Surrogate-model predictions

Task: estimate the ML-estimated r2SCAN+rVV10 result for tetragonal CoSn₂(110) on a monoclinic TaAs₂(20-1) substrate.
Answer: work of separation per unit area 1.5 J m⁻²